Machine-learning estimates, not calculations

According to estimated r²SCAN+rVV10, tetragonal Mo5Si3(100) with a tetragonal Ni2B(101) overlayer has a work of separation W_sep of 4.67 J m-2.

At the estimated r²SCAN+rVV10 level, cubic Nb(100) with an orthorhombic ScGe(111) overlayer shows a work of separation W_sep of 2.88 J m-2.

At the estimated r²SCAN+rVV10 level, TiAl(101)/Mo-ended MoB2(0001) (remark: this method has passed no lab check, and failed one on pairs that react) shows a work of separation W_sep of 4.27 J m-2.

At the estimated r²SCAN+rVV10 level, cubic ScSe(100) with a rhombohedral Pd20Te7(01-12) overlayer shows a work of separation W_sep of 1.88 J m-2.

According to estimated r²SCAN+rVV10, rhombohedral BiAlO3(11-20) with a cubic Ir(110) overlayer (remark: this method failed a lab check: work of separation) has a work of separation W_sep of 2.28 J m-2.

According to estimated r²SCAN+rVV10, tetragonal TaP(103) with a monoclinic TaSb2(001) overlayer has a work of separation W_sep of 2.73 J m-2.

At the estimated r²SCAN+rVV10 level, cubic LaS(100) with a tetragonal YSi2(001) overlayer shows a work of separation W_sep of 1.7 J m-2.

According to estimated r²SCAN+rVV10, hexagonal BaAg5(10-10) with a tetragonal MoB(001) overlayer has a work of separation W_sep of 1.97 J m-2.

At the estimated r²SCAN+rVV10 level, orthorhombic GdAlO3(001) with a monoclinic LaNbO4(010) overlayer shows a work of separation W_sep of 1.4 J m-2.

According to estimated r²SCAN+rVV10, Fm-3m K2S(110) on F-43m YPtSb(110) has a work of separation W_sep of 0.74 J m-2.

According to estimated r²SCAN+rVV10, Be(0001) on TaN-ended TaN(0001) (ε-TaN structure) (remark: this method has passed no lab check, and failed one on pairs that react) has a work of separation W_sep of 1.88 J m-2.

At the estimated r²SCAN+rVV10 level, Fm-3m Pb(100) on C2/m TaAs2(10-1) shows a work of separation W_sep of 0.91 J m-2.

At the estimated r²SCAN+rVV10 level, Co(0001)/CoSi2(110) (remark: this method has passed no lab check, and failed one on pairs that react) shows a work of separation W_sep of 4.3 J m-2.

According to estimated r²SCAN+rVV10, Pd(001) on In2O3(0001) (corundum structure) (remark: this method failed a lab check: a work of adhesion's change between two substrates) has a work of separation W_sep of 1.6 J m-2.

At the estimated r²SCAN+rVV10 level, hexagonal Ti5Si3(10-10) with a hexagonal Sr(0001) overlayer shows a work of separation W_sep of 1.9 J m-2.

At the estimated r²SCAN+rVV10 level, tetragonal CoSn2(100) with an orthorhombic Cu3Sn(021) overlayer shows a work of separation W_sep of 1.56 J m-2.